Output of a DFT surrogate for real and hypothetical materials

With ML-r²SCAN, we obtain for Ga2HgSc8Te3 (P-6, #174) an electron-phonon resistivity at 300 K of 98 μΩ·cm.